Take the ML-estimated Poisson ratio of Ca2AlB6 to be 0.35.
Take the ML-estimated Poisson ratio of PrSi₆ to be 0.24.